Machine-learning estimates for real and hypothetical materials

Calculations on Ti2NiPdSn2 (space group Pm) with ML-DFT (r2SCAN) yield a ZPE of 33 meV/atom.
With ML-DFT (r2SCAN), we obtain for BaRa2Hf2TcF18 (space group P-1, No. 2) a ZPE of 47 meV/atom.
Calculations on CdCuGe3Te5S3 (space group Pmn21) with ML-r2SCAN+rVV10 yield a ZPE of 28 meV/atom.
Calculations on RbBi(OCN)4 (space group P21212) with ML-DFT (r2SCAN) yield a ZPE of 110 meV/atom.
Calculations on KLa2TaO6 (space group C2/m, No. 12) with ML-DFT (r2SCAN) yield a ZPE of 56 meV/atom.
Calculations on Sr2In2O5 (space group P4/mmm, No. 123) with ML-DFT (r2SCAN) yield a ZPE of 49 meV/atom.
Calculations on V2Zn (space group Pbcn, No. 60) with ML-DFT (r2SCAN) yield a ZPE of 37 meV/atom.
With ML-DFT (r2SCAN), we obtain for BiScO4 (space group P2/c, No. 13) a ZPE of 65 meV/atom.
With ML-DFT (r2SCAN), we obtain for HgRuTi2Hf2O10 (space group P3) a ZPE of 64 meV/atom.
With ML-DFT (r2SCAN), we obtain for La5Nb2O12 (space group C2/m) a ZPE of 56 meV/atom.
Calculations on Tb3CrO6 (space group R-3) with ML-r2SCAN+U yield a ZPE of 61 meV/atom.
Calculations on Ba2CaP2 (space group Cmc21, No. 36) with ML-r2SCAN+rVV10 yield a ZPE of 27 meV/atom.
With ML-r2SCAN+rVV10, we obtain for Gd3GaO8 (space group R-3m, No. 166) a ZPE of 60 meV/atom.
With ML-DFT (r2SCAN), we obtain for Ge2ZnCsTe2Pd2 (space group P1, No. 1) a ZPE of 21 meV/atom.
Calculations on CdY4Sb4Se (space group R3m, No. 160) with ML-r2SCAN+rVV10 yield a ZPE of 22 meV/atom.
With ML-DFT (r2SCAN), we obtain for Bi(SO4)F (space group P-1, No. 2) a ZPE of 79 meV/atom.
With ML-DFT (r2SCAN), we obtain for LaLuH6O6 (space group P63/m, No. 176) a ZPE of 166 meV/atom.
With ML-DFT (r2SCAN), we obtain for Bi3Te6Pd7 (space group P-3m1) a ZPE of 19 meV/atom.
With ML-DFT (r2SCAN), we obtain for Ca2Ti3O8 (space group I4/mcm, No. 140) a ZPE of 68 meV/atom.
With ML-DFT (r2SCAN), we obtain for AlNO4 (space group P3121, No. 152) a ZPE of 110 meV/atom.
Calculations on HfPd5 (space group F-43m) with ML-DFT (r2SCAN) yield a ZPE of 24 meV/atom.
With ML-DFT (r2SCAN), we obtain for Mn12Fe2CuNi (space group R-3m, No. 166) a ZPE of 34 meV/atom.
With ML-DFT (r2SCAN), we obtain for MnSn2 (space group I4/mcm) a ZPE of 22 meV/atom.
Calculations on N6H6Li2S6 (space group C2/m, No. 12) with ML-r2SCAN+rVV10 yield a ZPE of 149 meV/atom.
Calculations on Pd3Ag2Ga (space group Cmmm) with ML-DFT (r2SCAN) yield a ZPE of 24 meV/atom.
Calculations on ZrMoSi (space group Pmmn) with ML-DFT (r2SCAN) yield a ZPE of 43 meV/atom.
Calculations on LaV3CuWO13 (space group P-1, No. 2) with ML-r2SCAN+U yield a ZPE of 72 meV/atom.
With ML-DFT (r2SCAN), we obtain for CaPdTeSe6 (space group P-31c, No. 163) a ZPE of 26 meV/atom.
With ML-DFT (r2SCAN), we obtain for HgTl2In (space group Cmmm, No. 65) a ZPE of 12 meV/atom.
With ML-r2SCAN+U, we obtain for Zn15CoW8O32 (space group P1, No. 1) a ZPE of 62 meV/atom.
Calculations on K2Ca3Ge3O10 (space group C2/c, No. 15) with ML-DFT (r2SCAN) yield a ZPE of 63 meV/atom.
With ML-DFT (r2SCAN), we obtain for Li2MgRuO4 (space group P21/c, No. 14) a ZPE of 72 meV/atom.